Task: estimate the ML-r2SCAN+rVV10 with HSE06 band edges result for Sr2NBr (0001) [R-3m] on Zn2PN3 (100) [Cmc2_1].
Answer: valence offset (film less substrate) -0.5 eV